formula	method	remark	n-type Schottky barrier [eV]
P63/mmc Mo2GaC(10-10) on I-42d MgSnP2(101)	ML-r2SCAN+rVV10 with HSE06 band edges	this method failed a lab check	1.0
Au(111)/ZrMo2O8(001)	ML-r2SCAN+rVV10 with HSE06 band edges	this method failed a lab check	0.5
Cmcm CrB(010) on P63/mmc SrCuAs(10-10)	ML-r2SCAN+rVV10 with HSE06 band edges	this method failed a lab check	0.6
Im-3m V(110) on P4/nmm WO3(001)	ML-r2SCAN+rVV10 with HSE06 band edges	this method failed a lab check	-1.0
P4/mbm Mo3B2(100) on Fd-3m La2Hf2O7(110)	ML-r2SCAN+rVV10 with HSE06 band edges	this method failed a lab check	2.0
R-3m Ti5Al2C3(0001) on I4/mmm Ba4As2O(001)	ML-r2SCAN+rVV10 with HSE06 band edges	this method failed a lab check	-0.2
YPt2(110)/SrCuAs(10-10)	ML-r2SCAN+rVV10 with HSE06 band edges	this method failed a lab check	0.7
ScAl3(100)/AlSb(110)	ML-r2SCAN+rVV10 with HSE06 band edges	this method failed a lab check	0.9
Au(110)/LaVO4(001)	ML-r2SCAN+rVV10 with HSE06 band edges	this method failed a lab check	1.2
Er(10-10)/Cu2MgSiSe4(010)	ML-r2SCAN+rVV10 with HSE06 band edges	this method failed a lab check; 4f levels left out	0.8
P63/mmc Co(0001) on P-3m1 Ba5Nb4O15(0001)	ML-r2SCAN+rVV10 with HSE06 band edges	this method failed a lab check	0.5
MoP(10-11)/AgAlSe2(101)	ML-r2SCAN+rVV10 with HSE06 band edges	this method failed a lab check	0.9
Ti2AlN(0001)/AgInSe2(101)	ML-r2SCAN+rVV10 with HSE06 band edges	this method failed a lab check	-0.1
Au(111)/La2O2S(0001), coincidence cell 2	ML-r2SCAN+rVV10 with HSE06 band edges	this method failed a lab check	2.4
Ta2Ni(211)/Bi2Te2Se(0001)	ML-r2SCAN+rVV10 with HSE06 band edges	this method failed a lab check	-0.6
Ag(111)/SrCu2Se2(101) (Pnma)	ML-r2SCAN+rVV10 with HSE06 band edges	this method failed a lab check	0.9
LaRh(010)/RbNdSe2(0001)	ML-r2SCAN+rVV10 with HSE06 band edges	this method failed a lab check; 4f levels left out	1.4
LaZn(111)/InSb(110)	ML-r2SCAN+rVV10 with HSE06 band edges	this method failed a lab check	-0.2
Pd2B(010)/AlN(11-20)	ML-r2SCAN+rVV10 with HSE06 band edges	this method failed a lab check	3.2
Ni3Sn4(100)/SrTe(100)	ML-r2SCAN+rVV10 with HSE06 band edges	this method failed a lab check	0.8
NdMg2(110)/MgAl2C2(10-11)	ML-r2SCAN+rVV10 with HSE06 band edges	this method failed a lab check; 4f levels left out	1.4
hexagonal C(0001)/Sb2S3(100)	ML-r2SCAN+rVV10 with HSE06 band edges	this method failed a lab check	0.5
Ir2P(110)/VFeSb(110)	ML-r2SCAN+rVV10 with HSE06 band edges	this method failed a lab check	0.7
Ti2GaN(0001)/Sc2O2S(0001)	ML-r2SCAN+rVV10 with HSE06 band edges	this method failed a lab check	0.5
Ti2O3(01-12)/Dy2O3(110)	ML-r2SCAN+rVV10 with HSE06 band edges	this method failed a lab check; 4f levels left out	1.2
TaC(100)/Ag2SeO4(011)	ML-r2SCAN+rVV10 with HSE06 band edges	this method failed a lab check	0.1
I4/mmm Hf3Te2(001) on P-3m1 ZrSe2(0001)	ML-r2SCAN+rVV10 with HSE06 band edges	this method failed a lab check	0.2
P63/mmc Ru(10-10) on Fm-3m Ar(111)	ML-r2SCAN+rVV10 with HSE06 band edges	this method failed a lab check	3.5
P6/mmm CoSn(10-10) on F-43m BeS(110)	ML-r2SCAN+rVV10 with HSE06 band edges	this method failed a lab check	1.6
Ir(110)/AgScO2(01-12)	ML-r2SCAN+rVV10 with HSE06 band edges	this method failed a lab check	1.6
Im-3m Na(100) on P-4m2 InGaSb2(112) [zincblende (110)]	ML-r2SCAN+rVV10 with HSE06 band edges	this method failed a lab check	-0.1
Hf3AlN(010)/CaZn2As2(10-11)	ML-r2SCAN+rVV10 with HSE06 band edges	this method failed a lab check	0.5